Surrogate-model predictions

Calculations on interstitial P diffusion in tungsten(IV) sulfide (P63/mmc, No. 194) (bulk 2H, charge state +3) with ML-hybrid DFT (HSE06) yield a migration barrier of 1.34 eV.
Calculations on interstitial Ga diffusion in trisilicon tetranitride (P63/m, No. 176) (β-phase, charge state +3) with ML-predicted DFT (r2SCAN) yield a migration barrier of 0.1 eV.
Calculations on interstitial C diffusion in zinc monoselenide (charge state 0) with ML-estimated hybrid DFT (HSE06) yield a migration barrier of 1.17 eV.
With estimated DFT (r2SCAN), we obtain for interstitial Be diffusion in elemental silicon (charge state 0) a migration barrier of 0.6 eV.